Estimates from a network trained on simulations for materials that may not exist (not simulated directly)

At the ML-r²SCAN+U and HSE06 level, ZrCr2O6 (Cm) shows a static dielectric constant κ of 24. At the ML-r²SCAN+rVV10 level, the (001) face of monoclinic Ge1 P2 Sr2 (P21/c) (from the bulk band edges) shows an ionization potential (IP) of 3.5 eV. At the ML-r²SCAN+rVV10 with HSE06 band edges level, Ni (001) deposited on YPO4 (100) (zircon type) shows an E_c − E_F at the interface of 3.7 eV. At the ML-DFT (r2SCAN) level, the (001) surface of Zn4Cu5Ni5Rh (P4/nmm) shows a surface energy of 1.6 J m⁻². According to ML-r²SCAN+rVV10, C4H2F2Na2O3 (P21/c) has a hole eff. mass of 16 m_e. At the ML-DFT (r2SCAN) level, tetragonal silver indium gallium sulfide (AgInGa2S4) (I-4) (remark: without LO-TO splitting) shows a maximum zone-center phonon frequency (no LO-TO splitting) of 345 1/cm. At the ML-DFT (r2SCAN) level, the (01-12) face of rhombohedral gold indium oxide (AuInO2) (R-3m) shows an ionization potential (IP) of 5.2 eV. At the ML-DFT (r2SCAN) level, monoclinic C3 Cr2 Sc4 Si3 (C2/c) shows an E_f of -0.6 eV per atom. At the ML-r²SCAN+rVV10 with HSE06 band edges level, a Zr (0001) contact to SnSe monolayer (remark: this method failed a lab check) shows an E_c − E_F at the interface of 0.8 eV. According to ML-DFT (r2SCAN), rhombohedral rubidium titanium nickel nitride (RbTi3Ni5N5) (R-3m) has an estimated VBM–CBM gap of 0.0 eV. According to ML-DFT (r2SCAN), monoclinic Ga14 N16 Rh1 Si1 (P2/c) has a static dielectric constant κ of 12. At the ML-RPBE level, the (001) face of tetragonal Cr26 Cu1 Sb3 (P4mm) shows a ΔE_C (RPBE) of 2.5 eV.